| crystal | space group | system | theory | remark | result |
|---|---|---|---|---|---|
| RbBa2GaSe4 | I-4 | - | ML-r2SCAN meta-GGA | - | average electron effective mass 0.42 m_0 |
| Sc2OSi | Amm2 | - | ML-r2SCAN meta-GGA | - | bulk modulus B 116 GPa |
| CsIrF5 | C2/c | - | ML-r2SCAN meta-GGA | - | mh* 9.0 m_0 |
| NbON | P2_1/c | Ti on the Nb site (Ti_Nb) | ML-r2SCAN with HSE06 band edges | further charges may be stable | (+/0) charge transition level above the VBM 0.46 eV |
| Hf4MnZnFeOs | Fm-3m | - | ML-r2SCAN meta-GGA | - | estimated energy gap 0.00 eV |
| (110)-oriented C13H14F3NO3 surface | P2_1 | - | ML-r2SCAN+rVV10 | - | surface energy σ 0.12 J m-2 |
| Mo-doped Ru at 850 K | - | - | ML-r2SCAN meta-GGA | - | grain-boundary segregation free energy ΔG_seg -0.15 eV |
| BaSnO3/BaSn0.5Ge0.5O3 on Ba0.5Pb0.5ZrO3(001) | - | - | an ML model of a dielectric-dependent hybrid+SOC | this method failed a lab check | valence band lineup (BaSnO3 measured from BaSn0.5Ge0.5O3) -0.40 eV |
| non-crystalline Si–Zr–O (18.3 at.% Si, 15 at.% Zr and 66.7 at.% O) | - | - | ML-r2SCAN meta-GGA | a learned potential made the glass | static relative permittivity 9.5 |
| CdC2O4·3H2O | P-1 | - | ML-r2SCAN+rVV10 | - | enthalpy of formation -1.13 eV per atom |
| Nb3Se4/AlN (0001) interface | - | - | ML-r2SCAN with HSE06 band edges | this method failed a lab check | electron injection barrier 1.77 eV |
| ordered ZnSe0.5S0.5 | P-4m2 | - | ML-r2SCAN and r2SCAN+rVV10 | - | static relative permittivity 9.0 |